Output of a DFT surrogate for known or invented materials:

With ML-r²SCAN+U, we obtain for CaAl2TiO6 (R3) a bulk modulus of 191 GPa.
With ML-r2SCAN, we obtain for Mg4WRh3 (P4/mmm) a bulk modulus of 118 GPa.